Estimates, from a fitted model

compound | ML-estimated band gap [electronvolts]
AgScTiSe0.6S3.4 = 0.76
K3FeSi2Te7 = 1.0
AgAs15 = 0.9
Cu1.53Ag0.47ZnSnS4 [I-4] = 1.5
ZrSi0.06Ge0.94Te4 = 0.53
HfS1.66Se0.34 [P-3m1] = 1.7
stannite-type ZnAg2GeS4 = 2.4
Cd3AsS4Br = 2.5